At the ML-r²SCAN with HSE06 band edges level, Mn_Zn in zinc orthoperiodate (Zn₅I₂O₁₂) [R3] (remark: further charges may be stable) shows a charge-state transition level (0/-1) referenced to the VBM of 3.34 eV. According to ML-r²SCAN+rVV10 with HSE06 band edges, N_O in yavapaiite-type BaSn(PO₄)₂ (remark: further charges may be stable) has a charge-state transition level (0/-1) referenced to the VBM of 2.73 eV. According to ML-DD-RSH-CAM, Mg_In in monoclinic indium niobate (remark: further charges may be stable) has a charge-state transition level (0/-1) referenced to the VBM of 1.73 eV. At the ML-r²SCAN with HSE06 band edges level, Si on N's site in Ge2(TiN2)N2 [Aea2] (remark: further charges may be stable) shows a charge-state transition level (0/-1) referenced to the VBM of 2.46 eV. At the ML-r²SCAN with HSE06 band edges level, La on Ba's site in Ba3Zr2O7 [I4/mmm] (remark: further charges may be stable) shows a charge-state transition level (0/-1) referenced to the VBM of 4.71 eV. At the ML-r²SCAN with HSE06 band edges level, interstitial H in Ba(N3)2 [P21/m] (remark: further charges may be stable) shows a charge-state transition level (0/-1) referenced to the VBM of 3.02 eV. According to ML-r²SCAN+rVV10 with HSE06 band edges, V_P in InAl₂P₃ [Cc] (remark: further charges may be stable) has a charge-state transition level (0/-1) referenced to the VBM of 1.52 eV. According to ML-HSE06, C_Sb in NaGa₂SbSe₂ [I4̄m2] (remark: further charges may be stable) has a charge-state transition level (0/-1) referenced to the VBM of 0.07 eV.